| formula | space group | system | theory | result |
|---|---|---|---|---|
| Cu₄OI₂ | Cmme, orthorhombic | - | ML-r2SCAN and r2SCAN+rVV10 | electronic permittivity 6.4 |
| CuHg2Be2GaTe6 | C2 | Ga migration by the vacancy mechanism, charge: 1, path: the easiest | ML-r2SCAN on a learned potential's paths | migration barrier 1.3 eV |
| Mg₃Si₃Ag₆Te₂Se₉S | I4̄, tetragonal | - | ML-r2SCAN | formation energy -0.6 eV/atom |
| SrAcGdO4 | Pnna | - | ML-r2SCAN | electron effective mass 0.6 m_e |
| C₄H₆ON₂S₂ | P1̄, triclinic | - | ML-r2SCAN | static dielectric constant 4.4 |
| Sr₂Au | C2/m, monoclinic | - | ML-r2SCAN+rVV10 | shear modulus 11 GPa |
| ordered Mg₀.₇₅Cd₀.₂₅Te | P4̄3m, cubic | - | ML-HSEsol | static dielectric constant 8 |
| Li4Pr2CdSiO8 | P-42m | (201) surface | ML-r2SCAN | surface energy 1.0 J/m2 |